Approximate values from a learned model for possibly hypothetical materials (not calculations):

With ML-HSE06 with spin–orbit coupling, we obtain for the In0.25Ga0.75As0.5625P0.4375/InxAl1−xAs (x = 0.0625) interface on GaP(001) (remark: this method failed a lab check) an electron barrier from the first layer into the second of -0.34 eV.
Calculations on Ga3InAs4 (110) [I-42m] (from the bulk band edges) with ML-DFT-HSE06 yield an ionization potential of 5.25 eV.
With ML-r²SCAN with HSE06 band edges, we obtain for Nb substituting for W in W2SnHfZn2O12 [P21212] (remark: further charges may be stable) a transition level above valence band (0/-1) of 1.00 eV.
Calculations on the (010) surface of ZnTa2O4 [Pbcm] (from the bulk band edges) with ML-DFT-HSE06 yield an ionization potential of 4.02 eV.
With ML-DFT-HSE06, we obtain for Ca2Rb2KF7 [Cc] a predicted band gap of 8.30 eV.
With ML-BEEF-vdW, on RPBE's structures, we obtain for the (11-22) surface of CaAu6Si3As [P-6m2] an adsorption energy of CO by BEEF-vdW of -0.55 eV.
Calculations on V2PaTl3Se6 [C2/m] with ML-r²SCAN+rVV10 yield a mean lattice thermal conductivity with one isotope of each element at 300 K by the Boltzmann equation in r2SCAN of 1.04 W/(m K).
Calculations on the AlN (10-10)–PdTe interface with ML-r²SCAN with HSE06 band edges (remark: this method failed a lab check) yield an electron barrier of 3.10 eV.
Calculations on AlSiC2 (01-12) [P-3m1] with ML-DFT-r2SCAN yield a surface energy of 1.59 J/m².
With ML-DFT-r2SCAN, we obtain for TmAl16In3Co16 [P42/nmc] a shear modulus of 93 GPa.
With ML-DFT-HSE06, we obtain for SbYO3 [C2/c] an electronic permittivity of 3.98.
With ML-r²SCAN+U+rVV10, we obtain for ULiCl4 [I41/a] a hole mass of 24.6 m_e.
With ML-r²SCAN+rVV10, we obtain for a Sr (111)/CaWO4 (001) (scheelite type) stack (remark: this method failed a lab check) a work of separation of 0.93 J/m².
Calculations on KRbAs [Fm-3c] with ML-DFT-r2SCAN yield a predicted band gap of 0.00 eV.
Calculations on non-crystalline Te0.62As0.25Si0.13 with ML-r²SCAN+D3 (remark: a learned potential made the glass) yield a formation energy of 0.08 eV/atom.
Calculations on C25H27Cl3O4 [P1] with ML-r²SCAN+rVV10 yield a hole mass of 15.5 m_e.
With ML-r²SCAN+rVV10, we obtain for NbRbO3 [P21/c] an energy of formation of -2.75 eV per atom.
Calculations on SAuTl [F-43m] (temperature: 300) with ML-DFT-r2SCAN yield a mean lattice thermal conductivity with one isotope of each element at 300 K by the Boltzmann equation in r2SCAN of 1.13 W/(m K).
Calculations on Au2Zn4Ra3 [C2/m] with ML-DFT-r2SCAN yield an energy of formation of -0.40 eV per atom.
Calculations on bilayer NbAgS4 with ML-r²SCAN+rVV10 (remark: this method failed a lab check) yield a work of separation of 0.306 J/m².
Calculations on non-crystalline Sr0.39Si0.32Y0.29O1.47 with ML-DFT-r2SCAN (remark: a learned potential made the glass) yield a formation energy of -3.35 eV/atom.
Calculations on RbB3N6 [R-3] with ML-DFT-r2SCAN yield an energy of formation of -0.69 eV per atom.
Calculations on PdFeP [Pnma] with ML-DFT-r2SCAN yield a bulk modulus of 145 GPa.
With ML-DFT-r2SCAN, we obtain for the (021) surface of AlSc [Cmmm] a work function of 3.71 eV.